Estimated by a model fitted to DFT

According to ML-predicted HSE06, a nearest-neighbor pair of an extra, interstitial Cl atom and substitutional Si on the As sublattice in CuAu-type InGaAs2 (an ordered alloy) has a binding energy (positive if they attract) (Si_As(-1) + Cl_i(+1) → Si_As–Cl_i(0)) of 0.84 eV. At the surrogate HSE06 level, interstitially diffusing Sb with charge +1 in quartz-type GeO2 shows a migration barrier of 0.88 eV. According to estimated HSE06, Be on Cd's site next to Si on Cd's site in sphalerite-type CdTe has a binding energy evaluated at mid-gap of 0.06 eV. At the surrogate HSE06 level, a complex of interstitial C and an extra Ni atom between lattice sites at nearest-neighbour separation in silicon shows a binding energy of the +1 complex of 0.73 eV. According to ML-estimated HSE06, Cu on Hf's site next to Li on Hf's site in monoclinic HfO2 (space group P21/c) (remark: shallow levels aren't counted) has a +1/0 transition level relative to the CBM (downward) of 5.14 eV. At the surrogate HSE06 level, a Li interstitial beside Ta on the Zr site in HfZrO4 (space group Pc) (an ordered alloy) (remark: shallow levels aren't counted) shows a thermodynamic +1/0 level above the valence band of 4.81 eV. At the ML-HSE06 level, the Na_Cu-C_i complex in cuprite Cu2O (remark: shallow levels aren't counted) shows a 0/-1 ionization level above the VBM of 1.42 eV. According to ML-predicted HSE06, the Sn_Zn-Be_i pair in wurtzite ZnO (space group P63mc) has a Fermi-level-dependent binding energy at the valence band's top of -1.81 eV. According to estimated r2SCAN, the 0 state of O-site Se with an adjacent O vacancy in Ga2O3 (space group C2/m) (β-phase) has a migration barrier of 3.83 eV. According to ML-estimated HSE06, a complex of substitutional Na on the Si sublattice and interstitial F in α-quartz SiO2 (space group P3221) (remark: shallow levels aren't counted) has a transition level for -1/-2 relative to the VBM of 3.08 eV. According to ML-HSE06, a nearest-neighbor pair of a fluorine interstitial and cadmium at a magnesium site in rock-salt MgO (remark: shallow levels aren't counted) has a thermodynamic charge transition level (+1/0) from the valence band of 0.92 eV. According to estimated HSE06, an extra, interstitial O atom beside a F interstitial in alpha-GaN (remark: shallow levels aren't counted) has a transition level above valence band (0/-1) of 1.08 eV.